Learned estimates of DFT results for possibly hypothetical materials

| Crystal | Space group | System | Theory | Remark | Result |
|---|---|---|---|---|---|
| Tl2AsSe | P4/mmm | - | ML-r2SCAN+rVV10 | - | shear modulus 25 GPa |
| Tc | Im-3m | dilute Al solute | ML-r2SCAN meta-GGA | - | heat of solution from its element -1.0 eV |
| KGa2GeAs | Pnma | - | ML-r2SCAN+rVV10 | - | mean lattice thermal conductivity with one isotope of each element at 300 K by the Boltzmann equation in r2SCAN 4 W/(m K) |
| Li3NbO4 | I4/mmm | Li vacancy (V_Li) diffusion, ion charge: 2, path: the easiest | ML-r2SCAN on a learned potential's paths | - | migration barrier 0.6 eV |
| Ga(010) on zinc blende-type SiC(110) | - | - | ML-r2SCAN+rVV10 with HSE06 band edges | - | electron barrier 0.6 eV |
| AlCu2Ni2Pt6 | Pm | - | ML-r2SCAN meta-GGA | - | plasma frequency 4.1 eV |
| Mg21.8Al13.3Ti6Si1.7O57.2 glass | - | - | ML-HSE06 hybrid DFT | a learned potential made the glass | estimated gap with tail states 4.7 eV |
| P63/mmc Be(10-11) on Pnma Sr2Ge(001) | - | - | ML-r2SCAN+rVV10 with HSE06 band edges | this method failed a lab check | electron barrier 0.5 eV |
| BaSn3O4 | R3m | (10-14)-oriented surface | ML-r2SCAN meta-GGA | - | surface energy 0.4 J/m² |
| RbNaTe | Pnma | Te vacancy | ML-HSE06 hybrid DFT | further charges may be stable | transition level above valence band (+1/0) 2.1 eV |
| K2W6O3S3 | P-1 | - | ML-r2SCAN+rVV10 | - | energy of formation -1.2 eV per atom |
| Ba12Mg3Mn4Al6Ga | R-3m | - | ML-r2SCAN meta-GGA | - | plasma frequency 1.4 eV |